Estimated by a model fitted to DFT

formula; theory; remark; work of separation [J/m²]
P63/mmc Zr2InN(0001) on C2/m CuAl(001); ML-predicted r2SCAN+rVV10; -; 3.81
film of Ti (101̄0) on LiPd (0001); ML-predicted r2SCAN+rVV10; -; 4.2
film of Ag₃AsSe₃ (112̄0) on GaO₂H (100); ML-predicted r2SCAN+rVV10; -; 0.33
film of Ti₈C₅ (011̄2) on NbGe₂ (0001); ML-predicted r2SCAN+rVV10; -; 3.09
P42/n Zr3Ge(100) on F-43m ZnS(100); ML-predicted r2SCAN+rVV10; this method failed a lab check: work of separation; 2.36
P6/mmm LaCu2(0001) on I4/mmm Bi2O2Te(101); ML-predicted r2SCAN+rVV10; this method failed a lab check: work of separation; 1.92
P4/mbm Hf3Ge2(100) on R-3m RbDyO2(10-14); ML-predicted r2SCAN+rVV10; this method failed a lab check: work of separation; 1.73
film of BaPd (010) on HfRu (100); ML-predicted r2SCAN+rVV10; -; 2.38
Pnma Ni2Ge(101) on Cmmm BiTi8O7(010); ML-predicted r2SCAN+rVV10; -; 2.38
film of LiTl (100) on ThN (111); ML-predicted r2SCAN+rVV10; -; 1.93
film of Ag₂O (100) on CsBr (110); ML-predicted r2SCAN+rVV10; -; 0.75
film of LuS (100) on ZrSi₂ (010); ML-predicted r2SCAN+rVV10; -; 3.43
film of ZrSe₃ (001) on CsF (100); ML-predicted r2SCAN+rVV10; -; 0.24
I41/a BaAu2O4(100) on Pmn21 Cu2CdGeS4(110); ML-predicted r2SCAN+rVV10; -; 1.19
film of LaRh₂ (111) on InSb (111)A; ML-predicted r2SCAN+rVV10; this method failed a lab check: work of separation; 2.03
film of MnIr (112) on NbP (103); ML-predicted r2SCAN+rVV10; -; 3.4
film of Cd₂GeAs₄ (001) on BeS (110); ML-predicted r2SCAN+rVV10; -; 0.25
film of LuVO₄ (110) on RbTmO₂ (0001); ML-predicted r2SCAN+rVV10; -; 0.37
film of YGe (010) on La₂O₂Te (102); ML-predicted r2SCAN+rVV10; this method failed a lab check: work of separation; 1.14
Im-3m W(110) on Fm-3m KF(100); ML-predicted r2SCAN+rVV10; this method failed a lab check: work of separation; 0.35
P63/m Si3N4(10-10) on Pm-3m PbTiO3(100); ML-predicted r2SCAN+rVV10; -; 2.42
film of cubic CdS (100) on VFeSb (100); ML-predicted r2SCAN+rVV10; -; 2.31
Pm-3m HoRh(100) on R-3m KNdTe2(0001); ML-predicted r2SCAN+rVV10; this method failed a lab check: work of separation; 0.44
film of Ru₂Si (100) on TaSi₂ (0001); ML-predicted r2SCAN+rVV10; -; 5.34
Pm-3m YB6(110) on Im-3m Nb(110); ML-predicted r2SCAN+rVV10; -; 4.28
film of InF₃ (101̄4) on RbH (110); ML-predicted r2SCAN+rVV10; -; 1.65
film of cubic TaN (100) on PtIn₂ (110); ML-predicted r2SCAN+rVV10; -; 1.68
film of NdPt₂ (100) on Ta₂GaC (0001); ML-predicted r2SCAN+rVV10; -; 4.19
film of ZnO (112̄0) on GaAs (110); ML-predicted r2SCAN+rVV10; -; 0.91
film of Ti (101̄0) on trigonal Pr₂O₃ (0001); ML-predicted r2SCAN+rVV10; this method failed a lab check: work of separation; 2.17
film of CuAlTe₂ (110) on Rb₂Te (110); ML-predicted r2SCAN+rVV10; -; 0.51
film of Cd (0001) on TiAl₃ (112); ML-predicted r2SCAN+rVV10; -; 1.74